Gd8Te in P-62m was studied in ML-r2SCAN meta-GGA, where its plasma frequency equals 1.74 eV. La hopping between interstitial positions in La5Rh2Ge in I4/mcm (path: the easiest) was studied in ML-r²SCAN on a learned potential's paths, where its migration barrier equals 0.20 eV. Within ML-r²SCAN+rVV10 with HSE06 band edges, P63/mmc AgCoO2(10-14) on Fm-3m BaO(100), fit 2 is found to have a valence offset (film less substrate) of -0.31 eV. SrMnP2 in Cmcm was studied in ML-r2SCAN meta-GGA, where its plasma frequency equals 2.66 eV.